formula  space group  method  effective mass of a hole (m*h) [m_e]
monoclinic W₄FeAlK₂O₁₆  Cm, no. 8  ML-DFT-r2SCAN  8.2